Machine-learning estimates, not calculations

beta-Si3N4, Se_N-V_N complex / surrogate HSE06 / fixed-charge binding energy (q = -2) 1.93 eV
monoclinic HfO2, nearest-neighbor pair of an extra, interstitial O atom and a Lu atom occupying a Hf site / surrogate HSE06 / binding energy (positive if they attract) (Lu_Hf(-1) + O_i(+2) → Lu_Hf–O_i(+1)) 0.91 eV
wurtzite AlN, C_N substitution next to a Zn_Al substitution / estimated HSE06 / pair binding energy (C_N(+1) + Zn_Al(+1) → C_N–Zn_Al(+2)) 2.45 eV
hexagonal La2O3 (space group P-3m1), tungsten in place of one lanthanum atom beside a Sc_La substitution / surrogate HSE06 / binding energy in the neutral charge state 0.21 eV
InGaZnO4 (space group P2/m), Ga_Zn-Be_i pair, an ordered alloy / estimated HSE06 / complex binding energy, Ga_Zn(+1) + Be_i(+2) → Ga_Zn–Be_i(+3) -1.02 eV
disilicon dinitride oxide (Si2N2O) (space group Cmc21, no. 36), silicon-site hafnium paired with the vanadium interstitial / estimated DFT-HSE06 / binding energy for Hf_Si^{-1} + vanadium_i^{-1} ⇌ (Hf_Si-vanadium_i)^{-2} (energy released on pairing) 0.67 eV
fluorite CaF2, complex of the N interstitial and the C_F substitutional defect at nearest-neighbour separation / estimated HSE06 / binding energy of the pair in charge state 0 3.25 eV
zinc-blende BAs, N_As substitution paired with a Sn atom occupying a B site / ML-predicted HSE06 / binding energy (attraction positive) for N_As(-1) + Sn_B(+1) → N_As–Sn_B(0) 1.5 eV
wurtzite ZnO, iron at a zinc site next to a tin atom occupying a zinc site / ML-predicted HSE06 / binding energy of the pair in charge state 0 0.17 eV
diamond, interstitial C next to interstitial F / ML-predicted HSE06 / binding energy for all-neutral constituents 3.95 eV
zinc-blende ZnS, fluorine atom occupying a sulfur site beside substitutional silver on the zinc sublattice / estimated HSE06 / neutral binding energy 3.43 eV
wurtzite GaN (space group P63mc), Si on N's site next to Sn on Ga's site / ML-HSE06 / binding energy with pair and constituents neutral 2.61 eV